Machine-learning estimates, not calculations

compound & case & functional & remark & transition level above valence band (+3/+1) [eV] \\
\hline
tetragonal SrTiO3 & As_Sr-Mg_Sr complex & estimated HSE06 & shallow levels aren't counted & 1.46 \\